These calculated values have been blurred a little, so none is exact

| crystal | space group | case | theory | remark | result |
|---|---|---|---|---|---|
| HfZrO4 | Pc | nearest-neighbor pair of Y substituting for Zr and Ga at a Hf site, an ordered alloy | approximate HSE06 | Ga_Hf–Y_Zr(-4) can rearrange into a lower defect; some electrons of Ga_Hf–Y_Zr(-4) may be the host's own; the host may rearrange around Ga_Hf–Y_Zr(-4); some electrons of Ga_Hf(-3) may be the host's own; the host may rearrange around Ga_Hf(-3) | binding energy (attraction positive) for Ga_Hf(-3) + Y_Zr(-1) → Ga_Hf–Y_Zr(-4) -0.59 eV |
| monoclinic HfO2 | P21/c | La at a Hf site next to a Ta_Hf substitution | approximate HSE06 | the host may rearrange around La_Hf–Ta_Hf(+2); the host may rearrange around La_Hf(+1) | complex binding energy for total charge +2 0.07 eV |